Crystal; Symmetry; Theory; Vibrational free energy at 600 K [meV atom⁻¹]
barium calcium copper oxide Ba5Ca2Cu4O12; #38; ML-DFT (r2SCAN); -98
thulium magnesium sulfide Tm2MgS4; #62; ML-DFT (r2SCAN); -136
Bi2NiGeSe6; #216; ML-r2SCAN+U; -212
NaMgAsO4; #62; ML-DFT (r2SCAN); -34
indium thallium fluoride InTlF4; #12; ML-r2SCAN+U+rVV10; -149
Ca12Mg7Ag6Bi2O27; R3; ML-DFT (r2SCAN); -72
Mg5Al8Cr2Pt2O26; P42nm; ML-DFT (r2SCAN); 4
MgMn2S4; Fd-3m; ML-DFT (r2SCAN); -118